Estimated by a model fitted to DFT

{"formula": "P63/mmc Ta2AlC(0001) deposited on Fm-3m CdF2(111)", "xc": "ML-estimated r2SCAN+rVV10", "remark": "this method failed a lab check: work of separation", "work of separation per unit area [J/m^2]": 2.1}